an amorphous SiO$_{2}$/HfO$_{2}$ stack with an oxide layer whose cations are 75% barium and 25% polonium was studied in ML-r2SCAN meta-GGA (remark: a learned potential made the glass; this method failed a lab check; the HfO2 is largely crystalline), where its threshold voltage shift ΔV$_{th}$ equals -1.342 V. Within ML-r2SCAN+rVV10, the (100) surface of TeI (C2/m) is found to have a surface energy of 0.15 J/m^2.